Neural-network predictions for known or invented materials

Crystal  Space group  Functional  Result
Mg7Al3Cu5Au3  Amm2  ML-r²SCAN  interband imaginary permittivity ε″ at 5 eV 3.5
K₂H₂TeSe  Pm  ML-r²SCAN+rVV10  DOS effective mass m_d* of the conduction band 0.4 m0
CsPrSeS  R-3m  ML-r²SCAN  elastic stiffness C11 68 GPa
NiPtZn2  P4/mmm  ML-r²SCAN  volume-normalized absorption cross section of a small nanosphere in water (700–1350 nm) 5.3 μm²/μm³
InGa₁₀Ca  Pmmm  ML-r²SCAN  intensity reflection coefficient at 633 nm 81 %
Sc₃Y₂₁La₈Te₃₂  Cmmm  ML-r²SCAN+rVV10  interband imaginary permittivity ε″ at 1.5 eV 3.7
Ni₅GeSb  P4/mmm  ML-r²SCAN  interband imaginary permittivity ε″ at 1.25 eV 42
AlWO₄ (20-1) [C2/m]/YBO₃ (100) [Cmcm] interface  -  ML-r²SCAN+rVV10  interface dipole barrier 1.3 eV
InP (100) [F-43m]/Ge (111) [Fd-3m] stack, lattice match 2  -  ML-r²SCAN+rVV10 with HSE06 band edges  ΔE_c (InP relative to Ge) -0.2 eV
Ni₂Na₂O₃  P4₃2₁2  ML-r²SCAN  m_h* along c 7 m0
DyCsSe₂O₈  P2/c  ML-r²SCAN  electronic polarizability 18 Å³ per formula unit
PdBiCrSc₂O₇  P-31c  ML-r²SCAN  estimated band-gap energy (incl. SOC) 0.7 eV
TaRu₂C  Fm-3m  ML-r²SCAN  maximum phonon gap width Δω_max 156 cm^-1
Rh₃Pd₂Ag₄Sc₈Ca₈  P2/m  ML-r²SCAN  elastic stiffness C44 19 GPa
Pb₃Pd₄VBa₄  P2₁3  ML-r²SCAN+rVV10  cohesive energy per atom 3.9 eV per atom
Ti3Ag7In2  I4/mmm  ML-r²SCAN  shear wave velocity 2.0 km/s